Values estimated by a neural network:

Li6O(103) surface (space group Fddd) by ML-PBEsol -> E_surf 0.47 J m-2
melt-quenched amorphous Ga–As–Te (17 at.% Ga, 8 at.% As and 75 at.% Te) by ML-r2SCAN+D3 (remark: a learned potential made the glass) -> predicted electronic band gap ignoring tail states 0.94 eV
1L-phosphorene on a Nb(110) electrode by ML-r2SCAN+rVV10 with HSE06 band edges (remark: this method failed a lab check) -> ΦBn 0.60 eV
K3La2YO6 (space group Cc) by ML-r2SCANh -> ion-clamped dielectric constant 3.36
TiNC2(10-14) surface (space group R-3m) by ML-BEEF-vdW, on RPBE's structures -> O adsorption energy (BEEF-vdW) 0.07 eV
Zn0.875Cd0.125Se/Zn0.75Mg0.25S0.375Se0.625 interface, strained to Si (001) by ML-HSE06 + SOC (remark: this method failed a lab check) -> barrier height for electrons going from the first layer to the second layer 0.20 eV
amorphous SiO2/HfO2 with an oxide layer of 75% Ag and 25% Gd by ML-r2SCAN (remark: a learned potential made the glass; this method failed a lab check; the HfO2 is largely crystalline) -> ΔVth -0.887 V
V3SiF6 (space group R-3), (14-50) surface by ML-r2SCAN -> E_vac − E_VBM 3.92 eV
K2Hf4ZrNb7Te12As6 (space group P-3m1) by ML-r2SCAN, from the Fermi surface -> mean plasma energy ħω_p 2.10 eV
EuSi2 on AlN(0001) by ML-r2SCAN with HSE06 band edges (remark: this method failed a lab check) -> ΦBn 1.80 eV
In4Se3S3 (space group I-42d) by ML-r2SCAN+rVV10 -> ΔHf -0.71 eV atom⁻¹
C13H15NO6 (space group P-1) by ML-r2SCAN+rVV10 -> effective mass of electrons 7.8 m₀
P3WSe8 (space group Cm) by ML-r2SCAN+U+rVV10 and PBEsol+U -> static dielectric constant 12.2
Sr2Ni2Sn2N (space group P-1) by ML-r2SCAN -> bulk modulus B 58 GPa
KFrPrNbO5(100) surface (space group P4/nmm), from the bulk band edges by ML-r2SCAN (remark: 4f levels left out) -> E_vac − E_VBM 3.71 eV
NaTa0.25Sb0.75O3/BaTiO3 interface, strained to SrTiO3 (001) by an ML model of a dielectric-dependent hybrid + SOC (remark: this method failed a lab check) -> barrier height for electrons going from the first layer to the second layer -0.08 eV
monolayer ZrS3 on Mg(10-10) by ML-r2SCAN+rVV10 with HSE06 band edges (remark: this method failed a lab check) -> ΦBn 0.05 eV
SrSe4O12 (space group Im-3m) by ML-r2SCAN+U -> predicted bandgap 0.00 eV
RbNb6Se8 (space group P-3) by ML-r2SCAN -> predicted bandgap 0.00 eV
La5NbW2O16 (space group P2/c) by ML-HSE06 -> predicted bandgap 4.54 eV
K4Hf3Ag4SnSe4S8 (space group P-1) by ML-r2SCAN -> predicted bandgap 1.11 eV
ferroelectric orthorhombic ZrO2(110) with a LaCu2(10-10) overlayer by ML-r2SCAN+rVV10 with HSE06 band edges (remark: this method failed a lab check) -> ΦBn 1.12 eV
Mg2NiSi3(10-11) surface (space group P6/mmm) by ML-r2SCAN -> work function 3.93 eV
Mg2FeSbN4 (space group Pmn21), antimony monovacancy by ML-HSE06 (remark: further charges may be stable) -> ε(0/1+) − Ev 1.92 eV